ordered ZrSb0.8P0.2 (C2/m) by ML-r2SCAN+rVV10 → magnetic moment 0.00 μB per atom